Machine-learned estimates follow: all values approximate what the named method would give, and none is a calculation or measurement. Some random noise has been added.

The table lists the ML-predicted HSE binding energy E_b (neutral defects, isolated defects minus complex) for the Au_i-Ni_i associate in zircon (ZrSiO4) as 2.8 eV.
Estimated binding energy (positive if they attract) (between neutral defects) for a defect pair of As-site H and Ru at an interstitial site in zinc-blende gallium arsenide (No. 216) (ML-predicted HSE): 2.5 eV.
In ML-predicted HSE, the complex binding energy (sum of the two neutral formation energies minus that of the neutral pair) associated with a single Mo vacancy paired with the Ni_Mo substitutional defect at nearest-neighbour distance in 1L MoS₂ is 1.0 eV.
Using ML-predicted HSE, we find that the E$_b$ (neutral defects, positive if bound) for the Pt$_\text{i}$–Au$_\text{i}$ complex in CdTe is 1.48 eV.
The predicted binding energy Eb for neutral defects (positive means attraction) for the Sc interstitial paired with a Cd substitutional on Si in Si2N2O (Cmc21), using ML-predicted HSE, is 6.67 eV.
If ML-predicted HSE is used for Ni on Ga's site next to interstitial C in zinc-blende GaP (F-43m), the resulting Eb (neutral defects, positive means attraction) is about 1.5 eV.
For Bi on O's site next to interstitial Nb in ceria (CeO2) (Fm-3m), the ML-predicted HSE E_bind (neutral pair from neutral constituents, energy released on pairing) is 1.46 eV.
In the ML-predicted HSE description of a defect pair of an Al interstitial and a Zr-on-Sr substitution in tetragonal strontium titanium trioxide, the E_b (neutral pair from neutral constituents, isolated defects minus complex) is 1.9 eV.
If you need the binding energy (positive if they attract) (between neutral defects) for the (Na_Al + Znᵢ) complex in alpha-Al₂O₃, ML-predicted HSE gives about 7.5 eV.
The entry for S at the O position next to Re at the Si position in alpha-quartz SiO2 records the ML-predicted HSE binding energy (positive if they attract) (between neutral defects) as about 2.1 eV.
Modelling cobalt replacing gallium paired with tantalum in an interstitial position in zinc blende GaAs (F-43m, no. 216) with ML-predicted HSE, one finds that the complex binding energy (> 0 is attractive) for neutral defects is 2.3 eV.
The predicted binding energy Eb (neutral pair from neutral constituents, positive = bound) for the Nb_Ga-Pd_Ga complex in zinc-blende gallium(III) arsenide, using ML-predicted HSE, is 1.28 eV.
Q: What is the ML-predicted HSE E_b (neutral defects, positive = bound) for Re on N's site next to interstitial O in Si2N2O (Cmc21)? A: about 2.5 eV.
Result for a substitutional S impurity at the O site adjacent to a substitutional Cd impurity at the Hf site in ferroelectric orthorhombic HfO2, ML-predicted HSE level, complex binding energy (energy cost of separating the pair) for neutral defects: 1.3 eV.
For a vacant Al site next to F at an interstitial site in rhombohedral lanthanum aluminate, we find the ML-predicted HSE binding energy (positive if they attract) (between neutral defects) to be 1.3 eV.
Property: binding energy (positive if they attract) (between neutral defects); system: the Ti_Zn–V_O center in B4 OZn; ML-predicted HSE value: -0.3 eV.
For the association energy (> 0 is attractive) for neutral defects for a defect pair of a Na interstitial defect and a substitutional Br impurity at the O site in rock-salt MgO, the ML-predicted HSE value is 0.1 eV.
